Rough figures, taken from calculations and perturbed at random.

If approximate r2SCAN is used for vacancy-assisted diffusion of substitutional molybdenum on tungsten sites in bcc W, the resulting activation energy of diffusion is 5.65 eV.
The energy relative to the main interface site (in place of Ge, in the interior of Si0.5Ge0.5) obtained with approximate r2SCAN for the Si$_{0.5}$Ge$_{0.5}$/Ge(001) heterojunction with an interfacial Ge or Si atom replaced by In (1.55 x 10^14 cm^-2) (remark: the alloy is an ordered stand-in) is about 0.23 eV.
Applied to Ge migration by the vacancy mechanism in Cu (Fm-3m, fcc, on Cu's site, paired with a vacancy of Cu), approximate r2SCAN gives the solute-vacancy binding energy (positive if they attract) as about 0.23 eV.
System: Al migration by the vacancy mechanism in W (Im-3m, bcc, on W's site, paired with a vacancy of W); functional: approximate r2SCAN; vacancy formation energy: about 3.33 eV.
Within the approximate HSE06 approximation, the binding energy (positive if they attract) (between neutral defects) for an oxygen interstitial next to a germanium substitutional on silicon in 4H-CSi (P6$_3$mc, no. 186) takes the value about -0.2 eV.
Checked the approximate r2SCAN+rVV10 with HSE06 band edges hole barrier from the lower sheet into the upper for a bilayer with Mg(OH)$_2$ on top of BiClTe (remark: this method failed a lab check: barrier for holes) and got -0.2 eV.
For Ca migration by the vacancy mechanism in GaAs (F-43m, zinc-blende, on Ga's site, paired with a vacancy of Ga, charge -4) (remark: The guest and the vacancy have formal charges of one sign, so they may repel, and be kept together only by the definition; The r2SCAN search in 216 sites also met a path whose top is at only about 1.9 eV; The lowest form's or the saddle's largest moves, in the smaller cell and then in HSE06, add up to over 0.8 Å, so HSE06's value is less sure), the approximate HSE06 migration barrier (in all three dimensions) is about 1.76 eV.
Turning to F on O's site next to Y on La's site in hexagonal La2O3 (P-3m1), the approximate HSE06 metastable transition level above valence band (+1/0) amounts to about 5.44 eV.
Result for substitutional Sn on Ge site 4 (2 Ti, 3 Ge and 1 Si neighbors) in the amorphous Ti$_{0.33}$(Si,Ge)0.67 contact film on Si$_{0.5}$Ge$_{0.5}$ (sample 4), approximate r2SCAN (VASP, relaxed) level, shift of the electron barrier: -0.01 eV.
Entry for a gallium substitutional on silicon next to a carbon substitutional on silicon in α-quartz O$_2$Si: approximate PBE0 binding energy (positive if they attract) (C_Si(0) + Ga_Si(-1) → C_Si–Ga_Si(-1)) = about 0.22 eV.
Entry for a nitrogen substitutional on oxygen next to an aluminum substitutional on titanium in anatase O$_2$Ti (I4$_1$/amd, no. 141): approximate HSE06 metastable transition level above valence band (+3/+2) = 2.63 eV.
Q: What is the approximate r2SCAN (VASP, relaxed) shift of the electron barrier for Ga for Ge in the film (site 11, with 8 Ti and 1 Ge as neighbours) at a contact of amorphous Ti0.50Ge0.50 on Ge, sample 1? A: about 0.00 eV.
Approximate r2SCAN predicts the lowest energy found relative to the nearest pair (charge +2, 4.48 Å apart) for a fluorine substitutional on oxygen next to a fluorine substitutional on oxygen in bixbyite O$_3$Sc$_2$ to be about -0.06 eV.
The binding energy (positive if they attract) (between neutral defects) for Cd on In's site next to Si on In's site in zinc-blende InP (F-43m), according to approximate HSE06, is about 1.63 eV.
What does approximate HSE06 + spin-orbit coupling give for the hole barrier from the first layer into the second of the junction between Al$_x$Ga$_{1-x}$As (x = 0.75) and GaAs on a (001) Al$_{0.0625}$Ga$_{0.9375}$As substrate? -0.21 eV.
At the approximate r2SCAN (Ansatz, mesh ang: 48) level, the segregation energy per defect for a Σ5 twist (100) grain boundary in Co with F in hole 3 and N for its roomy atom and B for its tight atom is about -1.32 eV.
Based on approximate r2SCAN with HSE06 band edges, the hole barrier for the HfSi$_2$–Si (110) interface, with Ba segregated at the interface (remark: this method failed its lab check) is estimated at about 0.42 eV.
